Estimates, from a fitted model

For each compound: ML-estimated volume per atom [Å³ per atom]; ML-estimated modulus of compression [GPa]; ML-estimated Debye temperature [K]
AlK3N2 = 19.30, 43.2, 324
Fe2V3BO12 = 12.61, 77, 458
GeSb0.2Bi1.8Te4 = 31.0, 35.3, 158
Ta2SrH4O8 = 10.80, 63, 343
Na2SrGeO4 = 14.10, 69, 406
Na0.98K0.02ZrSnF7 (Pmna, orthorhombic) = 14.55, 34.8, 278
C2NSBr2F = 20.9, 8.0, 148
NiBe13 = 8.22, 126, 1035
SmO2Pd2 = 14.04, 156, 290
Ir4Ga21Mn3Cs3 = 19.80, 66, 235
IrO6RhSr2 = 12.27, 170, 343
MnRe = 13.20, 280, 397
Y0.02Nd0.98Pt2 = 18.97, 162, 250
Pt2Ce = 19.33, 159, 223
I41/amd PrInO4 = 13.31, 174, 400
Na6Sr3Cr2Sn3S15 = 23.2, 37.2, 257
GeLi2O5Cu (P4/nmm, tetragonal) = 10.64, 78, 502
Sc2AlB2Pd5 = 13.81, 168, 327
Y2GdClO4 = 16.40, 102, 374
Ir0.25Rh0.75Ni8 (I4/mmm, tetragonal) = 11.35, 199, 432
PtK2P4Cl2O8 (P2_1/c, monoclinic) = 18.46, 19.2, 243
DyP4HO12 = 12.58, 50.0, 414
Nd21Mn8C12Bi7 = 22.1, 77, 234
LiH11NO3 = 7.78, 17.4, 406
Ce33Ti13B18C34 = 15.45, 115, 371
SnBa3Te2Se8 = 30.7, 28.0, 180
Pr2Te2Mo2O13 = 14.46, 66, 306
HgSn3Rb2S8 = 28.0, 21.9, 176
Ca0.95Ba2Cu0.3Pd0.7O4.007 = 16.34, 95, 333
Ru2Yb = 17.28, 171, 225
Sr0.9955Pr0.003Ti0.02Zr0.98O3 = 13.70, 153, 545
LiV3Fe3S12 = 18.44, 45.7, 327